Estimated by a model fitted to DFT

Compound; Functional; Remark; W_sep [J/m2]
P4/mcc NbTe4(100) on P3221 CaIr2P2(10-10); surrogate r2SCAN+rVV10; this method failed a lab check: work of separation; 1.33
Im-3m Mo(100) on I-43d Bi4Si3O12(100); surrogate r2SCAN+rVV10; this method failed a lab check: work of separation; 2.33
Pt3Si(110)/Na2HgO2(110) stack; surrogate r2SCAN+rVV10; this method failed a lab check: work of separation; 1.19
YGa2(10-11)/Rb3AuO(100) stack; surrogate r2SCAN+rVV10; this method failed a lab check: work of separation; 0.92
SnO2(101)/RbHoS2(10-14) stack; surrogate r2SCAN+rVV10; -; 0.89
ZrRh3(100)/PtTe(0001) stack; surrogate r2SCAN+rVV10; -; 2.39
TaN(10-11) (P-6m2)/BiTi8O7(010) stack; surrogate r2SCAN+rVV10; -; 3.31
I41/a SrMoO4(001) on P41212 MgAs4(101); surrogate r2SCAN+rVV10; -; 0.68
ScB2(0001)/ZrRh3(111) stack; surrogate r2SCAN+rVV10; -; 5.58
Na(100)/TaO2(100) stack; surrogate r2SCAN+rVV10; -; 0.89
BaAg2(011)/Ag2BaGeS4(110) stack; surrogate r2SCAN+rVV10; this method failed a lab check: work of separation; 1.3
Cmce BaB2Se6(001) on I-42d ZnSnP2(110); surrogate r2SCAN+rVV10; -; 0.33
MoSi2(101)/In(101) stack; surrogate r2SCAN+rVV10; -; 1.67
HoTl(100)/Ca(100) stack; surrogate r2SCAN+rVV10; -; 1.72
YGe(010)/NdZn(100) stack; surrogate r2SCAN+rVV10; -; 2.34
Fd-3m LaRu2(100) on Fm-3m LaH2(110); surrogate r2SCAN+rVV10; -; 2.21